# Surrogate-model predictions for materials that may not exist (not simulated directly)

hexagonal Si3N4(11-20) on top of hexagonal Ba4Ta2O9(0001) by ML-r2SCAN+rVV10 (remark: this method failed a lab check) → W_sep 1.72 J/m²
rhombohedral RbTbS2(10-11)/rhombohedral TeO3(12-32) heterojunction by ML-r2SCAN+rVV10 with HSE06 band edges (remark: 4f levels left out) → valence-band offset (film minus the substrate) 2.27 eV
Cd4BiMoSe3O5 (R-3), I on Se's site by ML-HSE (remark: further charges may be stable) → (0/+) level relative to the valence band maximum 1.06 eV
c-BN(110)/WC interface by ML-r2SCAN with HSE06 band edges (remark: this method failed a lab check) → electron injection barrier 3.19 eV
Sb3Pb on amorphous Al2O3 by ML-r²SCAN (remark: a learned potential made the glass) → work of separation with slabs frozen at the interface geometry 0.24 J/m²
Pt(111)/rutile-type RuO2(100) by ML-r2SCAN+rVV10 (remark: this method failed a lab check) → W_sep 1.77 J/m²
K3BaNbO5 (Cm) by ML-HSE (remark: without LO-TO splitting) → highest optical phonon frequency at Γ 748 cm⁻¹
single-layer phosphorene on a PdTe2 electrode by ML-r2SCAN+rVV10 with HSE06 band edges (remark: this method failed a lab check) → electron injection barrier 0.79 eV
3C-SiC(001)/RuZn3 interface by ML-r2SCAN with HSE06 band edges (remark: this method failed a lab check) → electron injection barrier 0.52 eV
P4/mmm FePt(101) on P42/mmc PtS(101) by ML-r2SCAN+rVV10 with HSE06 band edges (remark: this method failed a lab check) → electron injection barrier 0.74 eV
LiBeB4 (Cmcm), (010) slab by ML-r2SCAN+rVV10 → electron work function 3.53 eV
amorphous Ti73B27 oxide by ML-r2SCAN with HSE06's shift (remark: a learned potential made the glass; this method failed a lab check) → predicted Eg (Tauc) 4.08 eV
OsPt on Al2O3 by ML-r²SCAN (remark: a learned potential made the glass) → work of separation with slabs frozen at the interface geometry 1.35 J/m²
Al4SnAs2Te (I-42m), (102) slab by an ML model of the study of adsorption in HSE06 (starting from r2SCAN+rVV10's structures) → O adsorption energy (HSE06) -0.56 eV
Ca2AsN3 (Cmc21) by ML-r2SCAN+rVV10 → isotopically pure average lattice thermal conductivity at 300 K (r2SCAN, BTE) 10.6 W/m·K
amorphous silicon-carbon-hydrogen (41 at.% Si, 52 at.% C and 7 at.% H, 2.341 g/cc) by ML-r2SCAN+rVV10 (remark: a learned potential made the glass) → Young's modulus 200 GPa
La3ZrH4S2 (P3m1) by ML-r²SCAN → electron-phonon resistivity at 300 K 53 μΩ-cm
La3Mg3Ir2Au (P-62m) by ML-r²SCAN → formation energy from the elements -0.68 eV atom⁻¹
monolayer PbI2 on TiC(100) by ML-r2SCAN+rVV10 with HSE06 band edges (remark: this method failed a lab check) → electron injection barrier 0.29 eV
Cu2PbO4 (I41/a) by ML-r²SCAN → mean linear CTE at 300 K 9.5 ×10⁻⁶ K⁻¹
Si0.7Zr0.3O1.45As0.36/single-layer WSe2 heterojunction by ML-r2SCAN with hybrid band edges (remark: a learned potential made the glass; this method failed a lab check) → ΔEc (insulator relative to the semiconductor) 1.33 eV
K2B5C2N3 (C2221), neutral vacant N site (VN), N-rich growth conditions by ML-r²SCAN → energy of formation 7.07 eV
amorphous La53Bi27Hf20 oxynitride with 38% N by ML-r2SCAN with HSE06's shift (remark: a learned potential made the glass; this method failed a lab check) → predicted Eg (Tauc) 2.76 eV
ordered Na0.75Li0.25F (Pm-3m) by ML-r²SCAN → hole effective mass mh* 4.0 m0